formula  symmetry  system  theory  remark  result
Tm2Dy4Ca3O12(0 1 0) surface  P-1  -  ML-DFT (r2SCAN)  4f levels left out  ionization potential 4.84 eV
C5H5O3N  P21/c  for T = 300 K  ML-DFT (r2SCAN)  -  κ_lat without phonon-isotope scattering 1.87 W/(m·K)
ZrC(100)/1L-WSSe (Se side down) contact  -  -  ML-r2SCAN+rVV10 with HSE06 band edges  this method failed a lab check  φBn 0.66 eV
Co4Sn4P3C5Se7  Cmmm  -  ML-DFT (r2SCAN)  -  heat of formation -0.18 eV/atom
Rh(111) on a TiSi-terminated Ti5Si3(10−11) substrate  -  -  ML-r2SCAN+rVV10  this method failed a lab check  W_sep 4.99 J/m2
CuNdKTe3  Cmcm  -  ML-DFT (r2SCAN)  -  heat of formation -1.08 eV/atom
a-Si18.4Mg18Sr4.5O59.2  -  -  ML-DFT (r2SCAN)  a learned potential made the glass  formation energy -3.00 eV/atom
KYOF2  P4/mmm  -  ML-DFT (r2SCAN)  -  compression modulus 79 GPa
InCo2La  Pmma  -  ML-DFT (r2SCAN)  -  predicted VBM–CBM gap 0.00 eV
a-Hf26.7Si3.3Ti3.3O66.7  -  -  ML-r2SCAN+rVV10  a learned potential made the glass  Young's modulus 137 GPa
a-Hf12.9Ta12.6Mg8.5O65.9  -  -  ML-r2SCAN with HSE06's shift  a learned potential made the glass; this method failed a lab check  predicted band gap energy by the Tauc method 4.99 eV
Td-MoTe2/1L-PdS2 contact  -  -  ML-r2SCAN+rVV10  -  work per unit area to rigidly separate the interface 0.28 J/m2